Within ML-r2SCAN, rhombohedral Cu3IrTi4 (space group R-3m, #166) is found to have a ρλ product along the least favorable axis of 18.8 ×10⁻¹⁶ Ω m². orthorhombic Ru5SnSc4 (space group Pnma, #62) was studied in ML-r2SCAN, where its ρλ product along the least favorable axis equals 15.8 ×10⁻¹⁶ Ω m². Within ML-r2SCAN, tetragonal Cr4ZrSc5 (space group P4/mmm, #123) is found to have a ρλ product along the least favorable axis of 53 ×10⁻¹⁶ Ω m². Rh2AgSi (space group P-3m1) was studied in ML-r2SCAN, where its ρλ product along the least favorable axis equals 16.5 ×10⁻¹⁶ Ω m². tetragonal Rh2Sc2Sn3 (space group I4/mmm, #139) was studied in ML-r2SCAN, where its ρλ product along the least favorable axis equals 23.1 ×10⁻¹⁶ Ω m². AgSc2Te4 (space group R-3m) was studied in ML-r2SCAN, where its ρλ product along the least favorable axis equals 44.4 ×10⁻¹⁶ Ω m². Cu15Ge4Ir5 (space group P-62m) was studied in ML-r2SCAN, where its ρλ product along the least favorable axis equals 23.8 ×10⁻¹⁶ Ω m². monoclinic PtCaGe2 (space group P2/m, #10) was studied in ML-r2SCAN, where its ρλ product along the least favorable axis equals 36.9 ×10⁻¹⁶ Ω m². monoclinic AlGa3Ag4 (space group C2/m, #12) was studied in ML-r2SCAN, where its ρλ product along the least favorable axis equals 11.9 ×10⁻¹⁶ Ω m². Within ML-r2SCAN, orthorhombic In2Ag5Ba (space group Immm, #71) is found to have a ρλ product along the least favorable axis of 19.7 ×10⁻¹⁶ Ω m². Within ML-r2SCAN, Cr6GeSi3Se2 (space group C2/m) is found to have a ρλ product along the least favorable axis of 82 ×10⁻¹⁶ Ω m². orthorhombic Al4Sn4Ba3 (space group Cmcm, #63) was studied in ML-r2SCAN, where its ρλ product along the least favorable axis equals 87 ×10⁻¹⁶ Ω m². tetragonal In4Rh3Ru (space group P4/mmm, #123) was studied in ML-r2SCAN+rVV10, where its ρλ product along the least favorable axis equals 23.3 ×10⁻¹⁶ Ω m². Within ML-r2SCAN+rVV10, rhombohedral Y6Si2TeSe9 (space group R-3m, #166) is found to have a ρλ product along the least favorable axis of 317 ×10⁻¹⁶ Ω m². Within ML-r2SCAN, monoclinic CdY4Se2Te (space group P2/m, #10) is found to have a ρλ product along the least favorable axis of 33.8 ×10⁻¹⁶ Ω m². orthorhombic AuPd2Co4Fe2In6 (space group Imm2, #44) was studied in ML-r2SCAN, where its ρλ product along the least favorable axis equals 26.5 ×10⁻¹⁶ Ω m². hexagonal MgNi6Nb (space group P-6m2, #187) was studied in ML-r2SCAN, where its ρλ product along the least favorable axis equals 33.3 ×10⁻¹⁶ Ω m². hexagonal AuRhPt (space group P-62m, #189) was studied in ML-r2SCAN, where its ρλ product along the least favorable axis equals 11.7 ×10⁻¹⁶ Ω m². Within ML-r2SCAN+rVV10, Ti2VTe6 (space group R3m) is found to have a ρλ product along the least favorable axis of 219 ×10⁻¹⁶ Ω m². Within ML-r2SCAN, hexagonal BiRhHg (space group P-62m, #189) is found to have a ρλ product along the least favorable axis of 22.8 ×10⁻¹⁶ Ω m². tetragonal Np4RhY (space group I4/mcm, #140) was studied in ML-r2SCAN, where its ρλ product along the least favorable axis equals 32.1 ×10⁻¹⁶ Ω m². rhombohedral AlScTa2B8 (space group R3, #146) was studied in ML-r2SCAN, where its ρλ product along the least favorable axis equals 26.0 ×10⁻¹⁶ Ω m². tetragonal Sn4InAg3Sr2 (space group P-4m2, #115) was studied in ML-r2SCAN, where its ρλ product along the least favorable axis equals 94 ×10⁻¹⁶ Ω m². trigonal VNb3C2Si2 (space group P3m1, #156) was studied in ML-r2SCAN, where its ρλ product along the least favorable axis equals 17.5 ×10⁻¹⁶ Ω m². Within ML-r2SCAN, orthorhombic AgCo5U2Ge3B16 (space group Pmm2, #25) is found to have a ρλ product along the least favorable axis of 102 ×10⁻¹⁶ Ω m². orthorhombic Au3Ag2Cu2Zn6La3 (space group Amm2, #38) was studied in ML-r2SCAN, where its ρλ product along the least favorable axis equals 23.4 ×10⁻¹⁶ Ω m². orthorhombic Cu2CoCa5 (space group Pbam, #55) was studied in ML-r2SCAN, where its ρλ product along the least favorable axis equals 46.1 ×10⁻¹⁶ Ω m². orthorhombic TaCrAgO4 (space group Imma, #74) was studied in ML-r2SCAN, where its ρλ product along the least favorable axis equals 155 ×10⁻¹⁶ Ω m². Within ML-r2SCAN, orthorhombic RuGd2B6 (space group Pbam, #55) is found to have a ρλ product along the least favorable axis of 136 ×10⁻¹⁶ Ω m². hexagonal Mo3Bi2Se4S2 (space group P-6m2, #187) was studied in ML-r2SCAN+rVV10, where its ρλ product along the least favorable axis equals 421 ×10⁻¹⁶ Ω m². Within ML-r2SCAN, tetragonal AuIr6Sb (space group P4/mmm, #123) is found to have a ρλ product along the least favorable axis of 11.7 ×10⁻¹⁶ Ω m². Within ML-r2SCAN, tetragonal Ni4Al6TmLi (space group I4_1/amd, #141) is found to have a ρλ product along the least favorable axis of 26.1 ×10⁻¹⁶ Ω m².